- BiSnIn$_{4}$ (Pmmn): ML-r2SCAN meta-GGA (remark: without LO-TO splitting) ω$_{max}$(Γ) 136 cm^-1
- Sr$_{3}$In$_{3}$Ge$_{2}$TaO$_{14}$ (P321): ML-r2SCAN meta-GGA (remark: without LO-TO splitting) ω$_{max}$(Γ) 826 cm^-1
- winstanleyite (titanium tellurite): ML-HSE06 hybrid DFT (remark: without LO-TO splitting) ω$_{max}$(Γ) 884 cm^-1
- NbLuO$_{3}$ (P1): ML-PBE0 (remark: without LO-TO splitting) ω$_{max}$(Γ) 709 cm^-1
- PdCd$_{2}$O$_{4}$ (P4$_{1}$22): ML-r2SCAN meta-GGA (remark: without LO-TO splitting) ω$_{max}$(Γ) 608 cm^-1
- LiCoAs (P4/nmm): ML-r2SCAN meta-GGA (remark: without LO-TO splitting) ω$_{max}$(Γ) 352 cm^-1
- AlFrSe$_{2}$ (C2/c): ML-r2SCAN meta-GGA (remark: without LO-TO splitting) ω$_{max}$(Γ) 423 cm^-1
- Sn$_{2}$Ag$_{9}$Cr$_{2}$NbS$_{14}$ (Imma): ML-r2SCAN meta-GGA (remark: without LO-TO splitting) ω$_{max}$(Γ) 373 cm^-1
- Ti7SnNb4O26 (P2/m): ML-r²SCAN0 (remark: without LO-TO splitting) ω$_{max}$(Γ) 921 cm^-1
- RhLa$_{6}$O$_{12}$ (R$\bar{3}$): ML-r2SCAN meta-GGA (remark: without LO-TO splitting) ω$_{max}$(Γ) 617 cm^-1
- Zr$_{12}$O$_{23}$ (P1): ML-r2SCAN meta-GGA (remark: without LO-TO splitting) ω$_{max}$(Γ) 737 cm^-1
- CuSnF6 (P-1): ML-r2SCAN meta-GGA (remark: without LO-TO splitting) ω$_{max}$(Γ) 606 cm^-1
- La2Pb2O7 (P21): ML-r2SCAN meta-GGA (remark: without LO-TO splitting) ω$_{max}$(Γ) 602 cm^-1
- Cs2CuTaSe4 (Fddd): ML-r²SCAN+rVV10 (remark: without LO-TO splitting) ω$_{max}$(Γ) 295 cm^-1
- Zn3FeCo (P-31m): ML-r2SCAN meta-GGA (remark: without LO-TO splitting) ω$_{max}$(Γ) 263 cm^-1
- PdFeZr$_{2}$Sb$_{2}$ (I$\bar{4}$2d): ML-r2SCAN meta-GGA (remark: without LO-TO splitting) ω$_{max}$(Γ) 253 cm^-1
- BiP3O9 (C2221): ML-r2SCAN meta-GGA (remark: without LO-TO splitting) ω$_{max}$(Γ) 1294 cm^-1
- scandium thiophosphate (C2/c): ML-r²SCAN+rVV10 (remark: without LO-TO splitting) ω$_{max}$(Γ) 602 cm^-1
- Cu5Sc5O13 (P1): ML-r2SCAN meta-GGA (remark: without LO-TO splitting) ω$_{max}$(Γ) 668 cm^-1
- SP$_{3}$ (Pm): ML-r²SCAN+rVV10 (remark: without LO-TO splitting) ω$_{max}$(Γ) 527 cm^-1
- Te$_{5}$P$_{5}$S$_{8}$ (C2/c): ML-r2SCAN meta-GGA (remark: without LO-TO splitting) ω$_{max}$(Γ) 617 cm^-1
- C$_{4}$H$_{14}$N$_{2}$O$_{10}$Te$_{2}$V$_{2}$ (P$\bar{1}$): ML-r²SCAN+U+rVV10 (remark: without LO-TO splitting) ω$_{max}$(Γ) 3363 cm^-1
- CdPbOBr$_{2}$ (P2$_{1}$/c): ML-r2SCAN meta-GGA (remark: without LO-TO splitting) ω$_{max}$(Γ) 502 cm^-1
- Cr$_{3}$Mg$_{3}$TeO$_{14}$ (P2$_{1}$): ML-r²SCAN+U (remark: without LO-TO splitting) ω$_{max}$(Γ) 995 cm^-1
- Ho(OH)2Br (P21/m): ML-r²SCANh (remark: without LO-TO splitting) ω$_{max}$(Γ) 3775 cm^-1
- ScCuSeS (C2/m): ML-r2SCAN meta-GGA (remark: without LO-TO splitting) ω$_{max}$(Γ) 326 cm^-1
- Mo$_{4}$Sr$_{7}$O$_{19}$ (C2/m): ML-r²SCANh (remark: without LO-TO splitting) ω$_{max}$(Γ) 889 cm^-1
- Cl$_{3}$Sn$_{2}$Ge$_{3}$As$_{6}$ (I$\bar{4}$3m): ML-r2SCAN meta-GGA (remark: without LO-TO splitting) ω$_{max}$(Γ) 288 cm^-1
- Mo$_{2}$W$_{4}$Y$_{5}$O$_{26}$ (P$\bar{1}$): ML-r2SCAN meta-GGA (remark: without LO-TO splitting) ω$_{max}$(Γ) 1012 cm^-1
- SrY2Te4 (Cmcm): ML-r2SCAN meta-GGA (remark: without LO-TO splitting) ω$_{max}$(Γ) 192 cm^-1
- Al$_{16}$CdBa$_{7}$O$_{32}$ (P1): ML-r2SCAN meta-GGA (remark: without LO-TO splitting) ω$_{max}$(Γ) 926 cm^-1
- In$_{4}$GaP$_{5}$ (Imm2): ML-HSEsol (remark: without LO-TO splitting) ω$_{max}$(Γ) 365 cm^-1